Estimates, from a fitted model

Columns: ML-estimated fundamental gap [eV]; ML-estimated melting temperature [kelvins]
Nd0.02Gd2.98Ga5O12: 4.90 2039
Nd₅S₇: 2.63 2126
WS₁.₈O₀.₂: 2.00 1597
As₂Se₅ (arsenic pentaselenide): 1.80 512
IrCr₀.₈Co₀.₂O₃: 1.74 1837
RbDySiS₄: 3.55 1370
PBrO [Pnma]: 4.07 397
Cs₁₅ScN₅Cl₃: 1.35 698
Cs₃Sb₁.₃₈Bi₀.₆₂Cl₉: 2.81 888
Yb₂Te₃: 0.86 1602
RbZnSiO3F: 6.30 1351
Be₂Ge₀.₁C₀.₉: 2.05 2239
GdH2BrO5: 4.95 867
K₂BaGeSe₄: 2.77 1213
YCuSe₂ [P3̄m1]: 1.83 1504
Mo3C6O6S11: 2.51 612